Machine-learning estimates, not calculations

1. YVO4(110)–Ca(001) interface: ML-r2SCAN+rVV10 (remark: this method failed a lab check: a work of adhesion's change between two substrates) work of separation 1.3 J/m²
2. film of cubic PbS(100) on tetragonal GeO2(110): ML-r2SCAN+rVV10 work of separation 0.5 J/m²
3. film of cubic MgO(100) on hexagonal YSF(0001): ML-r2SCAN+rVV10 work of separation 0.7 J/m²
4. film of orthorhombic NbB(111) on rhombohedral CuRhO2(10-14): ML-r2SCAN+rVV10 (remark: this method failed a lab check: work of separation) work of separation 3.6 J/m²